formula  method  interfacial energy [J/m2]
film of BaGe on Ge(100)  ML-r²SCAN  0.3
Tl on ZnS(110)  ML-r²SCAN  0.4
Cu3Se2 on AlN(000-1)  ML-r²SCAN  1.6
film of FeZn₁₃ on Si(110)  ML-r²SCAN  1.0
film of HfH₂ on CdSe(0001)  ML-r²SCAN  0.0
film of HfCo₂ on Ga₂AsP(001)  ML-r²SCAN  0.7
film of TaPd₂ on ZnSe(110)  ML-r²SCAN  1.0
film of VN on AlP(001)  ML-r²SCAN  0.9
film of PtAl₂ on Ge(111)  ML-r²SCAN  0.8
film of CuGa₂ on GaN(000-1)  ML-r²SCAN  1.0
film of VPd₃ on InAlAs₂(001)  ML-r²SCAN  0.2
ScAg on In2AsP(001)  ML-r²SCAN  -1.1
film of ScZn on AlP(001)  ML-r²SCAN  -0.3
film of FeGe on Ga₂AsP(110)  ML-r²SCAN  1.5
film of NbPtSi on AlGaN₂(0001)  ML-r²SCAN  2.0
film of TaB₂ on 6H-SiC(0001)  ML-r²SCAN  1.3
film of Zr on Ga₂AsSb(110)  ML-r²SCAN  -1.5
film of Hf₃Rh₅ on GaAs(110)  ML-r²SCAN  0.8
film of VSi₂ on AlGaN₂(10-10)  ML-r²SCAN  2.1
ScCu on Ge(001)  ML-r²SCAN  -1.0
film of Ru₂Si on ZnS(001)  ML-r²SCAN  1.4
film of PdSi on CdSe(000-1)  ML-r²SCAN  0.7
film of VB₂ on AlN(0001)  ML-r²SCAN  2.6
film of WRh₃ on AlGaN₂(000-1)  ML-r²SCAN  1.9